ML-r2SCAN+U predicts that lanthanum oxide iodide (LaOI) (P4/nmm) has a hole effective mass in the ab plane of 1.1 m_0.